ML estimates for materials that may not exist

Crystal, Space group, Method, Estimated E_g (direct) [eV]
CaV2Te2S10, Immm, ML-HSE06 hybrid DFT, 1.4